Machine-learning estimates, not calculations

ML-estimated DFT-HSE06 gives Li on Hf's site next to Y on Hf's site in monoclinic HfO2 [P21/c] a pair binding energy (Li_Hf[-3] + Y_Hf[-1] ⇌ (Li_Hf-Y_Hf)[-4], > 0 is attractive) of -0.45 eV. estimated DFT-HSE06 predicts that a pair made of substitutional Si on the Ga site and an interstitial Cr atom in beta-Ga2O3 has a pair binding energy (E_F at midgap, > 0 is attractive) of -0.72 eV. estimated DFT-HSE06 gives a pair made of substitutional Sc on the Si site and an interstitial vanadium atom in 3C-SiC [F-43m] a pair binding energy (Sc_Si[-1] + vanadium_i[+3] ⇌ (Sc_Si-vanadium_i)[+2], > 0 is attractive) of 2.21 eV. surrogate DFT-HSE06 gives B on C's site next to Sb on C's site in C [Fd-3m] a pair binding energy (B_C[-1] + Sb_C[+1] + h⁺ ⇌ (B_C-Sb_C)[+1], > 0 is attractive) of 1.6 eV.